Neural-network predictions (not simulated directly).

We ran ML-r²SCAN+rVV10 on Sc2VTe4 (space group Cm) and found that its average electron effective mass is 0.9 m0.
When Fe3SnC (space group Pm-3m) is calculated with ML-r2SCAN meta-GGA, the bulk resistivity at room temperature is 46 μΩ-cm.